Machine-learning estimates, not calculations

β-Ga2O3 in C2/m, interstitial Ga next to interstitial O; surrogate DFT-HSE06; binding energy Eb (energy released on pairing) for (Ga_i-O_i)^+ from Ga_i^3+ + O_i^2- 3.6 eV
cubic TeZn, Fe dopant on a Zn site adjacent to a Lu dopant on a Zn site (Fe_Zn–Lu_Zn); estimated DFT-HSE06; binding energy Eb (energy released on pairing) for (Fe_Zn-Lu_Zn)^+ from Fe_Zn^0 + Lu_Zn^+ 0.15 eV
4H-CSi, As dopant on a C site adjacent to a P dopant on a Si site (As_C–P_Si); estimated DFT-HSE06; binding energy Eb (energy released on pairing) for (As_C-P_Si)^2+ from As_C^+ + P_Si^+ -0.42 eV
corundum (Al2O3), Ge dopant on an Al site adjacent to K in an interstitial position (Ge_Al–K_i); estimated DFT-HSE06; binding energy Eb (energy released on pairing) for (Ge_Al-K_i)^2- from Ge_Al^- + K_i^- 2.15 eV
bixbyite O3Y2, Ca dopant on an Y site adjacent to a Fe dopant on an Y site (Ca_Y–Fe_Y); ML-DFT-HSE06; binding energy Eb (energy released on pairing) for (Ca_Y-Fe_Y)^0 from Ca_Y^- + Fe_Y^+ 0.49 eV
β-N4Si3 in P6_3/m, #176, Ba dopant on a Si site adjacent to a Mg dopant on a Si site (Ba_Si–Mg_Si); ML-predicted DFT-HSE06; binding energy Eb (energy released on pairing) for EF at midgap -0.75 eV
diamond cubic Si in Fd-3m, #227, substitutional Ag adjacent to substitutional F (Ag_Si–F_Si); ML-DFT-HSE06; binding energy Eb (energy released on pairing) for neutral pair from neutral constituents 2.83 eV
monoclinic HfO2 in P21/c, As on O's site next to W on Hf's site; ML-predicted DFT-HSE06; binding energy Eb (energy released on pairing) for (As_O-W_Hf)^3+ from As_O^+ + W_Hf^2+ 0.34 eV
quartz (O2Si) in P3_221, #154, Se dopant on an O site adjacent to the Si vacancy (Se_O–V_Si); ML-estimated DFT-HSE06; binding energy Eb (energy released on pairing) for neutral pair from neutral constituents 6.75 eV
monoclinic ZrO2 in P21/c, F on O's site next to interstitial Co; ML-DFT-HSE06; binding energy Eb (energy released on pairing) for (F_O-Co_i)^2- from F_O^0 + Co_i^- + e⁻ 0.49 eV
B1 MgO, F dopant on an O site adjacent to the O vacancy (F_O–V_O); surrogate DFT-HSE06; binding energy Eb (energy released on pairing) for (F_O-V_O)^+ from F_O^+ + V_O^0 0.05 eV
zinc-blende GaAs in F-43m, Al on Ga's site next to interstitial H; estimated DFT-HSE06; binding energy Eb (energy released on pairing) for (Al_Ga-H_i)^+ from Al_Ga^0 + H_i^+ 0.08 eV
zinc-blende SiGe in F-43m, Ga on Si's site next to Sr on Ge's site, an ordered alloy; ML-predicted DFT-HSE06; binding energy Eb (energy released on pairing) for (Ga_Si-Sr_Ge)^- from Ga_Si^- + Sr_Ge^0 0.46 eV
wurtzite GaN in P6_3mc, #186, W dopant on a Ga site adjacent to the Ga vacancy (W_Ga–V_Ga); ML-estimated DFT-HSE06; binding energy Eb (energy released on pairing) for (W_Ga-V_Ga)^2- from W_Ga^+ + V_Ga^3- 2.06 eV
hexagonal BN, Be dopant on a B site adjacent to a P dopant on a N site (Be_B–P_N); surrogate DFT-HSE06; binding energy Eb (energy released on pairing) for EF at midgap -0.09 eV
bixbyite In2O3 in Ia-3, S on O's site next to interstitial Mn; ML-estimated DFT-HSE06; binding energy Eb (energy released on pairing) for (S_O-Mn_i)^+ from S_O^0 + Mn_i^+ 0.26 eV